Machine-learning estimates for possibly hypothetical materials:

Crystal & Space group & System & Theory & Remark & Result \\
\hline
tetragonal KFr$_4$Br$_5$ & I4 & - & ML-r2SCAN+rVV10 & - & predicted E$_g$^dir (with SOC) 4.14 eV \\
cubic Fe$_4$Ga$_3$In$_5$CrMg$_3$ & Im$\bar{3}$m & - & ML-DFT (r2SCAN) & - & second-order elastic constant C$_{12}$ 41 GPa \\
K3VO4 & Pnma & - & ML-DFT (r2SCAN) & - & mass density 2.69 g/cc \\
Sr8PdSi2O14 & C2 & - & ML-hybrid DFT (HSE06) & - & refractive index 1.86 \\
orthorhombic CoPt$_6$Rh$_5$ & Immm & - & ML-DFT (r2SCAN) & - & rms electron group velocity at E$_F$ 3.27 ×10⁵ m/s \\
monoclinic Sr$_2$Cu$_8$Na$_3$S$_4$ & C2/m & - & ML-DFT (r2SCAN) & - & lowest plasma frequency ω$_p$ 0.43 eV \\
cubic Sn$_4$TeSe$_3$ & P2$_1$3 & - & ML-r2SCAN+rVV10 & - & largest gap in the vibrational density of states (VDOS) 9 cm-1 \\
monoclinic InBi$_4$S$_7$ & Cm & - & ML-r2SCAN+rVV10 & - & longitudinal wave speed c$_L$ 3.07 km/s \\
monoclinic Mg$_5$N$_2$ & C2/c & - & ML-r2SCAN+rVV10 & - & spectral reflectance R(λ) at 650 nm 43.9 % \\
Mo(110) on a NiSi$_2$(111) (fluorite type) substrate & - & - & ML-r2SCAN+rVV10 & - & equilibrium interfacial distance d$_0$ 1.95 Å \\
rhombohedral SbI$_3$ & R$\bar{3}$ & - & ML-r2SCAN+rVV10 and r2SCAN & - & summed IR intensity ΣI_IR 837 km/mol \\
monoclinic Ni$_3$As$_2$O$_8$ & P2$_1$/c & - & ML-PBEsol+U & - & strongest infrared line wavenumber 735 cm-1 \\
Y$_2$GeO$_5$(20$\bar{1}$) [C2/c] covered by MgBr$_2$(0001) [P$\bar{3}$m1] & - & - & ML-r2SCAN+rVV10 & - & interface dipole barrier -0.30 eV \\
monoclinic Rb$_6$ZnTe$_3$Ir$_2$S$_5$O$_{12}$ & C2/m & - & ML-r2SCAN+rVV10 & - & predicted direct band gap 1.84 eV \\
Si3B22C4 & P1 & - & ML-DFT (r2SCAN) & - & Fröhlich coupling constant α for holes 0.199 \\
tetragonal GaNb$_2$Pd & P4$_2$/mmc & - & ML-DFT (r2SCAN) & - & imaginary part of the interband dielectric function at 0.5 eV 87 \\
monoclinic W$_2$HoNaO$_8$ & P2/c & T = 300 K & ML-DFT (r2SCAN) & - & τ$_{median}$ of heat-conducting phonons 4.4 ps \\
monoclinic LiRbSO$_4$ & Cc & missing Li atom, optimal growth conditions for forming the defect & ML-r2SCAN with HSE06 band edges & further charges may be stable & defect formation energy at the valence band maximum (q = +1) 1.50 eV \\
rhombohedral Cr$_2$CAs & R$\bar{3}$m & - & ML-DFT (r2SCAN) & - & ε$_1$ at 633 nm 4.8 \\
Pd4Al3Si & P31m & - & ML-DFT (r2SCAN) & - & mass density 7.42 g/cc \\
monoclinic GaCd$_2$AgSe$_2$Te$_2$ & Cm & T = 300 K & ML-r2SCAN+rVV10 & - & volumetric specific heat at constant volume 1.35 MJ/(m³ K) \\
orthorhombic Rb$_2$BiWO$_8$P & Ibca & - & ML-r2SCAN+SOC & - & band gap E$_g$ including spin-orbit coupling (r2SCAN) 3.93 eV \\
rhombohedral Ir$_8$ZrY$_3$ & R3m & - & ML-DFT (r2SCAN) & - & maximum sphere-projected spin moment 0.24 μ_B \\
rhombohedral Ag$_3$Na$_3$N$_2$ & R$\bar{3}$m & - & ML-DFT (r2SCAN) & - & electron effective mass in the ab plane 0.213 mₑ \\